Surrogate-model predictions for known or invented materials (not first-principles results)

When TlBiTe₂ in R3̄m, No. 166 is calculated with ML-r2SCAN+rVV10, the mean phonon frequency is 70.4 cm-1.
When RaCu(CO₃)F₂ in Pm, No. 6 is calculated with ML-DFT-r2SCAN, the mean phonon frequency is 415 cm-1.
We ran ML-DFT-r2SCAN on CdDy2S4 in Pnma and found that its mean phonon frequency is 177 cm-1.
We ran ML-r2SCAN+rVV10 on Ca₃Te₂S in P3̄m1, No. 164 and found that its mean phonon frequency is 148 cm-1.
We ran ML-DFT-r2SCAN on SrZn₂TeO₆ in P321, No. 150 and found that its mean phonon frequency is 342 cm-1.
When Mg₂HgZnTe₄ in I4̄, No. 82 is calculated with ML-r2SCAN+rVV10, the mean phonon frequency is 133 cm-1.
When YMnGe in Pnma is calculated with ML-DFT-r2SCAN, the mean phonon frequency is 153 cm-1.
When CaPt4In4 in P63/mmc is calculated with ML-DFT-r2SCAN, the mean phonon frequency is 115 cm-1.